Learned estimates of DFT results for materials that may not exist (not calculations):

ML-r2SCAN+rVV10 run on Mo(110) on top of Sc-terminated aluminium diboride-structured ScB₂(112̄1) (remark: this method failed a lab check) finished: separation work = 3.08 J/m²